Surrogate-model predictions

4H-SiC in P63mc, F on the C sublattice in the first coordination shell of one Mn atom in an interstitial position; ML-estimated HSE06 (remark: shallow levels aren't counted); 0/-1 ionization level above the VBM 3.01 eV
ferroelectric orthorhombic HfO2, Al_Hf-N_i complex; ML-predicted HSE06 (remark: shallow levels aren't counted); location of ε(0/-1) above the valence band edge 3 eV
HfZrO4 in Pc, C occupying one Hf site and Ca at a site normally held by Zr side by side, an ordered alloy; ML-estimated HSE06 (remark: shallow levels aren't counted); +1/0 charge-state transition energy above the VBM 0.83 eV
diamond cubic Si in Fd-3m, Zn_Si-Fe_i complex; ML-predicted HSE06 (remark: shallow levels aren't counted); E(0/-1) − E_VBM 0.63 eV
hexagonal BN, La on B's site next to a vacancy of B; surrogate HSE06 (remark: shallow levels aren't counted); ε(-1/-2) referenced to the valence band edge 4.03 eV
cubic Y2O3 in Ia-3, nearest-neighbour configuration of P on the Y sublattice and a single Ge atom replacing Y; ML-estimated HSE06 (remark: shallow levels aren't counted); transition level above valence band (-4/-5) 5.64 eV
bulk 2H-WS2, Zr substituting for W beside substitutional Ta on the W sublattice; ML-predicted HSE06 (remark: shallow levels aren't counted); E(-2/-3) − E_VBM 1.09 eV
diamond, N at a site normally held by C and the F_C substitutional defect side by side; ML-predicted HSE06 (remark: shallow levels aren't counted); thermodynamic -1/-2 level above the valence band 4.84 eV
β-Ga2O3, P-on-Ga substitution directly beside an interstitial Na atom; surrogate HSE06 (remark: shallow levels aren't counted); transition level above valence band (+3/+1) 3.22 eV
hexagonal La2O3 in P-3m1, substitutional Sr on the La site immediately neighbouring substitutional Ga on the La site; ML-HSE06 (remark: shallow levels aren't counted); +1/0 ionization level above the VBM 0.68 eV
zircon, ZrSiO4, single Mo atom replacing Si as a nearest neighbour of the O vacancy; ML-estimated HSE06 (remark: shallow levels aren't counted); E(-1/-2) − E_VBM 5.5 eV
monoclinic ZrO2, Re at a site normally held by Zr in the first coordination shell of Sb substituting for Zr; estimated HSE06 (remark: shallow levels aren't counted); 0/-1 ionization level above the VBM 3.91 eV